Rough figures, taken from calculations and perturbed at random

Q: What does approximate HSE06 give for Li migration by the interstitial mechanism in InP (F-43m) (zinc-blende, charge +1)?
A: The 3D migration barrier is 0.07 eV.